Approximate values: calculated results with some random noise added.

Q: What is the approximate PBE0 E_bind (positive if bound) for O_i⁰ + O_i²⁺ -> (O_i–O_i)²⁺ for the O_i-O_i complex in monoclinic ZrO2 (P21/c, monoclinic)? A: about 0.3 eV.
[approximate hybrid DFT (HSE06)] The E_bind (positive if bound) for Ge_Si⁰ + Mg_Si²⁻ -> (Ge_Si–Mg_Si)²⁻ for the Mg_Si-Ge_Si complex in β-Si3N4 (remark: Ge_Si–Mg_Si(-2) is lower with its parts further apart) is about -0.3 eV.
For reference, the approximate hybrid DFT (HSE06) E_bind (positive if bound) for n-type limit, EF = Ec for Ti on Al's site next to Zn on Al's site in alpha-Al2O3 (R-3c) is -0.73 eV.
As for the Sc_Si-Be_Si complex in 4H-SiC (remark: Be_Si–Sc_Si can rearrange into a lower defect), the E_bind (positive if bound) for n-type limit, EF = Ec with approximate hybrid DFT (HSE06) comes out at about -0.8 eV.
Estimated E_bind (positive if bound) for Be_Ga⁰ + Ge_Ga⁺ -> (Be_Ga–Ge_Ga)⁺ for the Ge_Ga-Be_Ga complex in beta-Ga2O3 (approximate hybrid DFT (HSE06)): about 0.16 eV.
With the approximate hybrid DFT (HSE06) functional, the E_bind (positive if bound) for Vac_Zn⁻ + Vac_Zn⁻ -> (Vac_Zn–Vac_Zn)²⁻ for the Vac_Zn-Vac_Zn complex in ZnTe (remark: v_Zn–v_Zn can rearrange into a lower defect) works out to about 1.26 eV.
The approximate hybrid DFT (HSE06) result for the E_bind (positive if bound) for N_O⁺ + Vac_O²⁺ -> (N_O–Vac_O)³⁺ of N on O's site next to a vacancy of O in beta-Ga2O3 (C2/m) is about -0.6 eV.
